Estimated by a model fitted to DFT

ML-estimated HSE06 run on α-Al2O3, C_Al-Fe_Al complex finished: binding energy for E_F pinned at the conduction band's bottom = 0.77 eV
ML-predicted HSE06 run on wurtzite GaN, one Ba atom in place of a host Ga atom and a single Ga interstitial side by side finished: energy released by the reaction Ba_Ga(-1) + Ga_i(+3) → Ba_Ga–Ga_i(+2) = 2.81 eV
surrogate HSE06 run on anatase TiO2 in I41/amd, nearest-neighbor pair of a Co interstitial and a Li atom occupying a Ti site finished: binding energy (positive if they attract) (Li_Ti(-3) + Co_i(+2) → Li_Ti–Co_i(-1)) = 1.21 eV
ML-HSE06 run on wurtzite AlN, first-neighbour pair formed by Cd at a site normally held by Al and a single Na atom replacing Al finished: binding energy (positive if they attract) (Fermi level at mid-gap) = -1.05 eV
ML-predicted HSE06 run on monoclinic HfO2, P replacing an O atom beside B replacing a Hf atom (remark: shallow levels aren't counted) finished: +4/+2 charge-state transition energy above the VBM = 2.26 eV
ML-estimated HSE06 run on beta-SiC, nearest-neighbor pair of a copper interstitial and an O_C substitution finished: complex binding energy with E_F at the conduction band's bottom = 1.89 eV
surrogate HSE06 run on β-Ga2O3 in C2/m, interstitial Cu next to interstitial vanadium (V, which isn't a vacancy) finished: pair binding energy (neutral pair from neutral constituents, positive if bound) = 0.74 eV
ML-predicted HSE06 run on wurtzite ZnO, 1NN complex of the Ni_i defect with one Fe atom in place of a host Zn atom (remark: shallow levels aren't counted) finished: transition level below conduction band (+2/+1) = 1.33 eV
ML-estimated HSE06 run on bixbyite In2O3, Ca_In-Ga_In complex finished: binding energy of the 0 complex = 0.36 eV
ML-HSE06 run on HfSiO4 in I41/amd, complex of As in place of one Hf atom and a Cu_i interstitial finished: binding energy (positive if they attract) (As_Hf(-1) + Cu_i(+1) → As_Hf–Cu_i(0)) = 1.63 eV
ML-HSE06 run on tetragonal SrTiO3 in I4/mcm, nearest-neighbor pair of substitutional Te on the O sublattice and Br at an O site (remark: shallow levels aren't counted) finished: ε(+7/+5) referenced to the valence band edge = 0.68 eV
ML-HSE06 run on α-quartz SiO2, one N atom in place of a host O atom immediately neighbouring Ag at a site normally held by Si finished: neutral binding energy = 3.29 eV
ML-estimated HSE06 run on cubic BN, Ca_B substitutional defect as a nearest neighbour of substitutional I on the N site (remark: shallow levels aren't counted) finished: +1/-1 level below the conduction band minimum = 0.4 eV
ML-r2SCAN run on bulk 2H-MoS2, interstitially diffusing Nb in the +2 charge state finished: migration energy = 1.56 eV
ML-estimated HSE06 run on monoclinic ZrO2, Be_Zr substitutional defect and one Sr atom in place of a host Zr atom side by side (remark: shallow levels aren't counted) finished: charge transition level (-2/-4) below the conduction band minimum = 2.92 eV
ML-HSE06 run on Hf0.5Zr0.5O2 in hafnia's polar orthorhombic form, with Hf and Zr in alternate (001) planes, As substituting for Hf next to Cu on the Zr site finished: binding energy with the Fermi level at mid-gap = 0.78 eV
ML-HSE06 run on tungstenite (WS2) in P63/mmc, complex of a Ca_W substitution and lanthanum in place of one tungsten atom finished: complex binding energy for total charge -3 = -0.42 eV
estimated HSE06 run on β-Si3N4 in P63/m, nearest-neighbor pair of Zr substituting for Si and an In_Si substitution finished: binding energy (positive if they attract) (Fermi level at the valence band's top) = 0.16 eV
estimated r2SCAN run on ZnTe in F-43m, vacancy-mediated Ti diffusion, zinc-blende, on Zn's site, paired with a vacancy of Zn, charge 0 finished: migration barrier = 1.4 eV
ML-HSE06 run on bixbyite Y2O3, substitutional La on the Y sublattice paired with Zr in place of one Y atom finished: binding energy (positive if they attract) (La_Y(0) + Zr_Y(-1) → La_Y–Zr_Y(-1)) = 0.18 eV
surrogate HSE06 run on InGaZnO4 in P2/m, Sb on In's site next to Si on Zn's site, an ordered alloy finished: binding energy (positive if they attract) (Sb_In(+2) + Si_Zn(+2) → Sb_In–Si_Zn(+4)) = -1.13 eV
ML-estimated r2SCAN run on WSe2 in P63/mmc, calcium migration by the interstitial mechanism, bulk 2H, charge +2 finished: rate-limiting migration barrier = 1.51 eV
surrogate HSE06 run on Si in Fd-3m, +1 state of Bi_int, diamond-cubic finished: migration barrier = 1.2 eV